Surrogate-model predictions

quartz (SiO2) (space group P3221), C_Si-Li_i complex; ML-HSE06; pair binding energy at total charge -2 2.4 eV
3C-SiC, complex of a B atom occupying a Si site and Mo at a Si site; estimated HSE06; binding energy (positive if they attract) (B_Si(-1) + Mo_Si(+1) → B_Si–Mo_Si(0)) 0.69 eV
diamond, S_C substitution beside In replacing a C atom; surrogate HSE06; equilibrium binding energy at the conduction band's bottom 0.81 eV
zinc-blende InP, Ca on In's site next to Mn on In's site; surrogate HSE06; complex binding energy, Ca_In(-1) + Mn_In(+1) → Ca_In–Mn_In(0) 0.41 eV
monoclinic HfO2, Fe_Hf-Ni_Hf complex; surrogate HSE06; binding energy of the -1 complex 0.34 eV
monoclinic ZrO2, nearest-neighbor pair of a K atom at an interstitial site and Mo in place of one Zr atom; estimated HSE06; binding energy for E_F pinned at mid-gap -0.12 eV
cubic BAs, boron vacancy beside sodium substituting for boron; ML-estimated HSE06; binding energy (attraction positive) for Na_B(-1) + v_B(-1) → Na_B–v_B(-2) 1.35 eV
β-Si3N4, interstitial Be next to interstitial H; estimated HSE06; pair binding energy at total charge -1 0.79 eV
wurtzite GaN, nearest-neighbour configuration of substitutional C on the Ga site and the K interstitial; ML-HSE06; energy released by the reaction C_Ga(+1) + K_i(+1) + 2 e⁻ → C_Ga–K_i(0) 1.05 eV
rock-salt MgO, Ti at a site normally held by Mg and a single Fe interstitial on neighbouring sites; ML-predicted HSE06; binding energy of the -1 complex 0.64 eV
β-Ga2O3, complex of Be on the Ga sublattice and the Na interstitial at nearest-neighbour separation; ML-predicted HSE06; binding energy with the Fermi level at mid-gap 1.05 eV
diamond cubic Si, interstitial iron neighboring interstitial vanadium; ML-DFT-HSE06; binding energy (positive if they attract) (Fe_i(0) + vanadium_i(+1) → Fe_i–vanadium_i(+1)) 0.66 eV
2H-AlN, complex of a sodium atom occupying an aluminum site and an extra, interstitial nitrogen atom; estimated HSE06; binding energy (positive if they attract) (Na_Al(-2) + N_i(+1) → Na_Al–N_i(-1)) 2.05 eV
α-Al2O3 (space group R-3c), complex of the Ga_Al substitutional defect and an extra Cr atom between lattice sites at nearest-neighbour separation; ML-HSE06; energy gain upon Ga_Al(0) + Cr_i(+2) → Ga_Al–Cr_i(+2) 0.13 eV
rutile GeO2, Sb_Ge substitutional defect as a nearest neighbour of Mg occupying one Ge site; surrogate HSE06; pair binding energy (Mg_Ge(-1) + Sb_Ge(+1) → Mg_Ge–Sb_Ge(0)) 0.63 eV
germanium, complex of Te at a site normally held by Ge and a vacant Ge site at nearest-neighbour separation; ML-HSE06; binding energy (positive if they attract) (Fermi level at the conduction band's bottom) 2.7 eV
bixbyite In2O3 (space group Ia-3), Sc on In's site next to Zr on In's site; ML-HSE06; pair binding energy (Sc_In(+1) + Zr_In(+1) → Sc_In–Zr_In(+2)) -0.15 eV
zinc-blende GaAs (space group F-43m), K substituting for Ga adjacent to the N interstitial; estimated HSE06; energy released by the reaction K_Ga(0) + N_i(+1) → K_Ga–N_i(+1) 0.79 eV
Hf0.5Zr0.5O2 in hafnia's polar orthorhombic form, with Hf and Zr in alternate (001) planes, Fe at a site normally held by Zr with the Ta_Hf substitutional defect as its nearest neighbour; ML-estimated HSE06; complex binding energy, Fe_Zr(-2) + Ta_Hf(+1) → Fe_Zr–Ta_Hf(-1) 0.52 eV
rutile TiO2 (space group P42/mnm), Hf_Ti substitutional defect in the first coordination shell of the Zr-on-Ti substitution; ML-estimated HSE06; binding energy evaluated at the host's own trapped hole's level -0.09 eV
In0.5Ga0.5As, with In and Ga in alternate (001) planes (the real alloy is mostly random), vacancy left by a missing As atom as a nearest neighbour of Al occupying one Ga site; ML-estimated HSE06; binding energy with pair and constituents neutral 0.06 eV